Room-temperature ML-estimated lattice constant c of Lu1 Nb6 Sn5 [R-3m]: 7.58 Å

The ML-estimated c-axis lattice constant of Fe3P0.5V0.5O7 (space group R3m) is generally given as 5.26 Å.

% Ba1 P3 Pt1 [I4mm]: ML-estimated out-of-plane lattice constant = 26.46 Å

The ML-estimated lattice constant c of Ga0.58In1.42Se3 (P6_1) is close to 16.1 Å.